Values estimated by a neural network for materials that may not exist (not first-principles results):

We ran ML-HSE on Sb incorporated on the Ge sublattice in Ge3SeS2O3 [P-1, no. 2] (remark: further charges may be stable) and found that its acceptor level (−/0) above Ev is 1.91 eV.
When InxGa1−xP (x = 0.125)/GaAs1−xSbx (x = 0.125), (001) orientation, at the in-plane lattice constant of In0.1875Al0.8125As is calculated with ML-HSE06 with spin–orbit coupling (remark: this method failed a lab check), the conduction band lineup (second layer measured from the first layer) is -0.19 eV.
When PbHfO3/BaxSr1−xZrO3 (x = 0.5), (001) orientation, at the in-plane lattice constant of KTaO3 is calculated with an ML model of a dielectric-dependent hybrid with spin–orbit coupling (remark: this method failed a lab check), the valence band lineup (first layer measured from the second layer) is 1.12 eV.
We ran ML-HSE06 with spin–orbit coupling on GaAs1−xPx (x = 0.5625)/In0.75Al0.25As0.0625P0.9375, (001) orientation, at the in-plane lattice constant of InP (remark: this method failed a lab check) and found that its conduction band lineup (second layer measured from the first layer) is 0.16 eV.
When the (110) surface of La2YPt2 [P4/mbm] is calculated with an ML model of the study of adsorption in HSE06+D4 (starting from r2SCAN's structures), the H adsorption energy (HSE06+D4) is -0.94 eV.
When Sm2O4 [C2/m, no. 12] (temperature: 300) is calculated with ML-r²SCAN, the isotope-pure κph at T = 300 K, averaged over directions (BTE, r2SCAN) is 13.1 W m-1 K-1.
When ZnY8 [I4/mmm, no. 139] is calculated with ML-GGA-PBEsol, the bulk modulus K is 41.6 GPa.
When 6H-SiC(000-1) covered by ScSb is calculated with ML-r²SCAN, the interfacial energy is 1.67 J/m2.
When the (11-21) surface plane of MoTi6Sb2 [P-62m, no. 189] is calculated with ML-r²SCAN, the γ_surf is 1.66 J/m2.
We ran ML-r²SCAN on largely disordered AuTi in contact with a-Al2O3 (remark: a learned potential made the glass; this method failed a lab check) and found that its Φm,eff is 4.02 eV.
When In0.75Ga0.25As/AlAs0.375Sb0.625 on AlSb(001) is calculated with ML-HSE06 with spin–orbit coupling (remark: this method failed a lab check), the valence band lineup (first layer measured from the second layer) is 0.04 eV.
We ran ML-r2SCAN with HSE06 band edges on PtCoO2 on GaN(0001) (remark: this method failed a lab check) and found that its electron injection barrier is 0.61 eV.
We ran ML-r2SCAN+rVV10 with HSE06 band edges on Li incorporated on the Mg sublattice in ordered Mg0.2Cd0.8Te [I-4m2, no. 119] (remark: further charges may be stable) and found that its acceptor level (−/0) above Ev is 0.08 eV.
When BaTe4Se7 [R-3, no. 148] is calculated with ML-PBEsol with spin–orbit coupling, the bulk resistivity at room temperature is 122 uOhm cm.
When Al3H4PdO8 [P6_3mc, no. 186] is calculated with ML-HSE, the predicted energy gap is 2.13 eV.
We ran ML-DD-RSH-CAM on Ge incorporated on the P sublattice in Zn7P10 [Fdd2, no. 43] (remark: further charges may be stable) and found that its donor level (0/+) above Ev is 0.48 eV.
When the (001) surface of Sr2Ag(AsO4)2 [C2/m] is calculated with an ML model of the study of adsorption in HSE06 (starting from r2SCAN's structures), the Ead of H using HSE06 is -1.74 eV.
We ran an ML model of a dielectric-dependent hybrid with spin–orbit coupling on PbTiO3/LaAlO3, (001) orientation, at the in-plane lattice constant of Sr0.5Pb0.5Ti0.75Ge0.25O3 (remark: this method failed a lab check) and found that its conduction band lineup (second layer measured from the first layer) is 1.95 eV.
When K vacancy hopping in KC6O3NH2Cl2 [P-1, no. 2] (ion charge: 1, path: the easiest) is calculated with ML-HSE06 on a learned potential's paths, the diffusion energy barrier is 0.45 eV.
We ran ML-r²SCAN on Mo2TiC2 [C2/c, no. 15] and found that its bulk resistivity at room temperature is 44.7 uOhm cm.
When Sr2TbTaO6 [P21/c] is calculated with ML-r²SCAN, the effective mass of electrons is 0.82 mₑ.
When a two-layer Bi2Se slab is calculated with ML-r2SCAN+rVV10 (remark: this method failed a lab check), the reversible work of separation per unit interface area is 0.356 J/m2.
When BaSnAg [P-62m] is calculated with ML-r²SCAN, the bulk resistivity at room temperature is 66 uOhm cm.
When the a-B0.6Sc0.4O1.5/Ga2AsP interface is calculated with ML-r2SCAN with hybrid band edges (remark: a learned potential made the glass; this method failed a lab check), the electron barrier height is 2.54 eV.